Approximate values: calculated results with some random noise added.

Approximate PBE0 | a Ba–La defect pair (Ba(Hf)–La(Hf)) in baddeleyite-type hafnium oxide (remark: the host may rearrange around Ba_Hf–La_Hf(-1)) | (-1/-3) CTL above the VBM | 2.01 eV
With approximate PBE0, the (-1/-2) CTL above the VBM for a La–F defect pair (La(Ca)–Fᵢ) in calcium fluoride (Fm3̄m) (remark: the host may rearrange around La_Ca–F_i(-1); the host may rearrange around La_Ca–F_i(-2)) is 9.9 eV.
The approximate r2SCAN meta-GGA prediction for the (0/-1) CTL above the VBM of a Be–Mg defect pair (Be(B)–Mg(B)) in h-boron nitride (P6₃/mmc) (remark: Be_B–Mg_B(0) has rearranged away from the named sites; Be_B–Mg_B(-1) has rearranged away from the named sites) is about 0.6 eV.
If approximate r2SCAN meta-GGA is used for a pair made of Cl incorporated on the C sublattice and vanadium incorporated on the Si sublattice in 4H-silicon carbide, the resulting (+2/+1) CTL above the VBM is about 1.88 eV.
System: a Ca–Nb defect pair (Ca(Hf)–Nb(Hf)) in monoclinic hafnium oxide (P2₁/c); functional: approximate PBE0; (-1/-2) CTL above the VBM: about 4.63 eV.
Evaluating the (-2/-3) CTL above the VBM for a vacancy–H defect pair (V(O)–Hᵢ) in monoclinic hafnium oxide (P2₁/c) (remark: at or just beyond a band edge in HSE06) with approximate HSE06 hybrid DFT gives about 6.2 eV.
What does approximate r2SCAN meta-GGA give for the (0/-1) CTL above the VBM of a Mg–N defect pair (Mg(Si)–N(O)) in α-quartz silica (P3₂21) (remark: Mg_Si–N_O can rearrange into a lower defect)? 2.50 eV.
Based on approximate HSE06 hybrid DFT, the (0/-2) CTL above the VBM for a F–Mg defect pair (F(O)–Mg(Al)) in α-alumina (R3̄c) is estimated at 7.68 eV.
The approximate PBE0 prediction for the (+1/0) CTL above the VBM of a B–La defect pair (B(Si)–La(Hf)) in hafnium silicate (I4₁/amd) (remark: the host may rearrange around B_Si–La_Hf(+1)) is 1.34 eV.
What does approximate HSE06 hybrid DFT give for the (+2/0) CTL above the VBM of an O interstitial (Oᵢ) in monoclinic zirconia? about 1.09 eV.
Entry for a C–Ti defect pair (C(N)–Ti(Al)) in wurtzite aluminum nitride (P6₃mc): approximate r2SCAN meta-GGA (+1/0) CTL above the VBM = about 0.40 eV.
Q: What is the approximate r2SCAN meta-GGA (0/-1) CTL above the VBM for La incorporated on the Zr sublattice (La(Zr)) in monoclinic zirconia (P2₁/c)? A: about 0.20 eV.
Result for a Ge–S defect pair (Ge(Al)–S(N)) in wurtzite aluminum nitride (P6₃mc), approximate HSE06 hybrid DFT level, (-1/-2) CTL above the VBM: 4.9 eV.
Modelling a S–vacancy defect pair (S(As)–V(In)) in CuAu-type In₀.₅Ga₀.₅As (ordered alloy phase) with approximate r2SCAN meta-GGA, one finds that the (0/-1) CTL above the VBM is 0.3 eV.
For a C–vacancy defect pair (C(As)–V(Ga)) in cubic gallium arsenide (remark: C_As–v_Ga can rearrange into a lower defect), the (-1/-2) CTL above the VBM at the approximate HSE06 hybrid DFT level of theory is about 0.4 eV.
What does approximate r2SCAN meta-GGA give for the (+5/+3) CTL above the VBM of a C–Nb defect pair (C(O)–Nb(Zr)) in monoclinic zirconia (remark: the host may rearrange around C_O–Nb_Zr(+5); C_O–Nb_Zr(+5) may not be converged)? about 1.42 eV.
The approximate r2SCAN meta-GGA data give the (-1/-2) CTL above the VBM for a Re–vacancy defect pair (Re(W)–V(W)) in 2H-tungsten diselenide as 0.79 eV.
With approximate r2SCAN meta-GGA, the (+1/-1) CTL above the VBM for H in an interstitial position (Hᵢ) in zinc-blende indium phosphide (F4̄3m) is about 0.83 eV.
